Surrogate-model predictions

Task: estimate the ML-predicted r2SCAN+rVV10 result for P21/c NdSe2(100) on Fm-3m KF(100).
Answer: work of separation 0.41 J/m²

Task: estimate the ML-predicted r2SCAN+rVV10 result for a film of Ru(10$\bar{1}$1) [P6$_{3}$/mmc] on GaPO$_{4}$(0001) [P3$_{1}$21] (remark: this method failed a lab check: work of separation).
Answer: work of separation 2.19 J/m²

Task: estimate the ML-predicted r2SCAN+rVV10 result for a film of NaInSe$_{2}$(01$\bar{1}$2) [R$\bar{3}$m] on Pr$_{2}$O$_{2}$Te(101) [I4/mmm].
Answer: work of separation 0.45 J/m²

Task: estimate the ML-predicted r2SCAN+rVV10 result for a film of Co(100) [Fm$\bar{3}$m] on YSi(010) [Cmcm].
Answer: work of separation 2.7 J/m²

Task: estimate the ML-predicted r2SCAN+rVV10 result for a film of RuAl(110) [Pm$\bar{3}$m] on Ta$_{5}$Si$_{3}$(110) [I4/mcm].
Answer: work of separation 4.56 J/m²

Task: estimate the ML-predicted r2SCAN+rVV10 result for Fm-3m Cu(100) on I4/mmm La2O2Te(102) (remark: this method failed a lab check: work of separation).
Answer: work of separation 0.89 J/m²

Q: What does ML-predicted r2SCAN+rVV10 give for Cmcm YGe3(010) on I-42m Cu2CdSnS4(001) (remark: this method failed a lab check: work of separation)?
A: The work of separation is 2.23 J/m².

Q: What does ML-predicted r2SCAN+rVV10 give for Li(110) on B2O3(01−11) (trigonal boria structure) (remark: this method failed a lab check: a work of adhesion's change between two substrates)?
A: The work of separation is 1 J/m².

Task: estimate the ML-predicted r2SCAN+rVV10 result for a film of MgB$_{2}$(0001) [P6/mmm] on BaH$_{2}$(100) [Pnma] (remark: this method failed a lab check: work of separation).
Answer: work of separation 2.06 J/m²

Task: estimate the ML-predicted r2SCAN+rVV10 result for Im-3m W(110) on Pnnm Ti2Se(110).
Answer: work of separation 3.76 J/m²

Task: estimate the ML-predicted r2SCAN+rVV10 result for a film of Cu$_{2}$CdSnS$_{4}$(001) [I$\bar{4}$2m] on Ba$_{3}$GeO(010) [Pnma].
Answer: work of separation 1.39 J/m²

Q: What does ML-predicted r2SCAN+rVV10 give for Fdd2 Y3Ge5(001) on P4/mmm PdHg(101)?
A: The work of separation is 1.98 J/m².